## orthorhombic PtGe(001)/cubic RbF(100), coincidence cell 2
ML-r2SCAN+rVV10 with HSE06 band edges results
remark: this method failed a lab check
n-SBH: 2.94 eV

## tetragonal TiAl(001)/monoclinic As₂Se₃(010)
ML-r2SCAN+rVV10 with HSE06 band edges results
remark: this method failed a lab check
n-SBH: 1.22 eV